Predictions of a model fitted to DFT:

Calculations on amorphous Al2O3 with a crystalline W3AlC4 overlayer with ML-r²SCAN (remark: a learned potential made the glass; this method failed a lab check) yield an effective work function of 4.05 eV.

Calculations on amorphous Si86Cu14 oxynitride with 40% N with ML-r2SCAN with HSE06's shift (remark: a learned potential made the glass; this method failed a lab check) yield an estimated Eg (Tauc) of 4.22 eV.

Calculations on amorphous ZrO2 with a crystalline TaWN2 overlayer with ML-r²SCAN (remark: a learned potential made the glass) yield an unrelaxed Wad of 1.37 J m-2.

Calculations on the YSc2N3(120) surface (C2/m) with ML-r²SCAN yield an ionization energy of 3.42 eV.

Calculations on cubic LiBr(100) with a rhombohedral PdCoO2(0001) overlayer with ML-r2SCAN+rVV10 (remark: this method failed a lab check) yield a work of separation per unit area of 1.14 J m-2.

With ML-r²SCAN, we obtain for InZrTaN4 (P4122) an electron effective mass m* of 0.35 mₑ.

With ML-r²SCAN, we obtain for the SrPt3Si2(110) surface (Pmmm) an electron work function of 3.69 eV.

With ML-r2SCAN with HSE06's shift, we obtain for Ge17Si3Te80 glass (remark: a learned potential made the glass; this method failed a lab check) an estimated Eg (Tauc) of 0.62 eV.